Machine-learning estimates, not calculations

Compound  Case  Functional  Remark  Result
germanium  Cl on Ge's site next to Y on Ge's site  ML-HSE06  shallow levels aren't counted  energy of the +1/0 transition above the valence band top 0.43 eV
wurtzite GaN  nearest-neighbour pair of one Ga atom in an interstitial position and a single Fe atom replacing Ga  ML-estimated HSE06  shallow levels aren't counted  +2/0 level relative to the VBM 2.62 eV
cuprite copper(I) oxide  pair made of niobium on the copper site and a vanadium interstitial defect  ML-estimated hybrid DFT (HSE06)  shallow levels aren't counted  (3+/2+) charge transition level above the VBM 0.18 eV
4H-SiC  nearest-neighbor pair of a manganese interstitial and a F_i interstitial  ML-estimated HSE06  shallow levels aren't counted  transition level above valence band (0/-1) 2.62 eV